ML-r²SCAN+rVV10 gives amorphous Ag73B27 oxide (remark: a learned potential made the glass) a density of 6.27 g/cm^3.
ML-r²SCAN+rVV10 gives melt-quenched amorphous Sr0.17Ge0.17Te0.32Se0.34 (remark: a learned potential made the glass) a density of 4.95 g/cm^3.
ML-r²SCAN+rVV10 predicts that amorphous Ge45Si21As5Se29 (remark: a learned potential made the glass) has a density of 4.42 g/cm^3.
ML-r²SCAN+rVV10 gives amorphous Al45Zr25Si15Ni15 oxide (remark: a learned potential made the glass) a density of 3.95 g/cm^3.
ML-r²SCAN+rVV10 predicts that melt-quenched amorphous Ge0.55Te0.11Se0.34 (remark: a learned potential made the glass) has a density of 5.01 g/cm^3.
ML-r2SCAN gives a-Fe0.43Co0.28P0.29 (remark: a learned potential made the glass) a density of 7.21 g/cm^3.
ML-r²SCAN+rVV10 gives amorphous Zn50Ga37Ge13 oxide (remark: a learned potential made the glass) a density of 5.20 g/cm^3.
ML-r²SCAN+rVV10 predicts that melt-quenched amorphous Mg0.7Si0.17In0.13O1.235 (remark: a learned potential made the glass) has a density of 3.59 g/cm^3.
ML-r²SCAN+rVV10 predicts that amorphous Si9Ge5Se71Te15 (remark: a learned potential made the glass) has a density of 4.27 g/cm^3.
ML-r²SCAN+rVV10 gives amorphous Bi85Te8Al7 oxide (remark: a learned potential made the glass) a density of 7.92 g/cm^3.
ML-r²SCAN+rVV10 predicts that amorphous Si86B14 oxynitride with 37% N (remark: a learned potential made the glass) has a density of 2.47 g/cm^3.
ML-r²SCAN+rVV10 predicts that amorphous Ge11Sb16S54Te19 (remark: a learned potential made the glass) has a density of 3.93 g/cm^3.